Within ML-r²SCAN+rVV10 with HSE06 band edges, Bi vacancy in ZnAlBiTe (R3m) (remark: further charges may be stable) is found to have a transition level ε(0/-1) measured from the VBM of 0.39 eV.